Estimates, from a fitted model

compound | ML-estimated high-frequency permittivity
PtI = 8.9
Ca3TlO4 = 4.45
NaNbB2O6 = 3.46
Mg0.91Ni0.09O = 3.08
LaTbO3 = 4.22
NaBr0.98Cl0.02 = 2.58
Mg4ZrAs4 = 9.9
La2Zr4CdF24 = 2.20
KP3 = 5.8
Cr2MgGa4Se10 = 7.1
Al0.12Ga0.38In0.5P0.96As0.04 = 9.0
CdLa2Se4 = 7.0
Sr2Ni2Fe12O22 = 5.4
Ho3Cr2Fe4O13 = 4.98
Pb0.9Zn0.1O = 6.1
Sr0.92Ba0.08O0.96 = 3.49